ML estimates for possibly hypothetical materials (not simulated directly)

Calculations on Vac_Sb in Sr2AlSbTe5 [Cmc21, No. 36] with ML-r²SCAN+rVV10 with HSE06 band edges (remark: further charges may be stable) yield an acceptor ionization energy (0/-1) of 0.20 eV.
With ML-r2SCAN, we obtain for Li_Ga in Ga2O3 [C2/m, No. 12] (remark: further charges may be stable) an acceptor ionization energy (0/-1) of 1.35 eV.